# Approximate values from a learned model for materials that may not exist

With ML-r2SCAN, we obtain for CrRu3S4 in P-43m a states at the Fermi level of 0.445 per eV per atom.
Calculations on CeGa2Si in Fm-3m with ML-r2SCAN yield a states at the Fermi level of 0.695 per eV per atom.
Calculations on NiPdGe in P4/nmm with ML-r2SCAN yield a states at the Fermi level of 0.155 per eV per atom.
Calculations on NaAu3Ga2 in Pnma with ML-r2SCAN yield a states at the Fermi level of 0.272 per eV per atom.
With ML-r2SCAN, we obtain for Pb4AgNiO in Cmcm a states at the Fermi level of 0.302 per eV per atom.
With ML-r2SCAN, we obtain for LaMgCoGe2 in I-4m2 a states at the Fermi level of 0.292 per eV per atom.
Calculations on Ca2MgBaBi4 in I-4m2 with ML-r2SCAN+rVV10 yield a states at the Fermi level of 0.181 per eV per atom.
With ML-r2SCAN, we obtain for RhPdP in P63/mmc a states at the Fermi level of 0.319 per eV per atom.
Calculations on Sr2CaSn2 in P4/mbm with ML-r2SCAN yield a states at the Fermi level of 0.562 per eV per atom.
With ML-r2SCAN, we obtain for LaMgAg2SnP in I-4m2 a states at the Fermi level of 0.146 per eV per atom.
With ML-r2SCAN+rVV10, we obtain for ScZr5ZnSb in Pmm2 a states at the Fermi level of 0.89 per eV per atom.
Calculations on TiRhLi2 in I-4m2 with ML-r2SCAN yield a states at the Fermi level of 0.588 per eV per atom.